Estimates from a network trained on simulations

Compound  Space group  Theory  Estimated E_gap [eV]
Si6Ge7C4  #61  ML-r2SCAN  0.54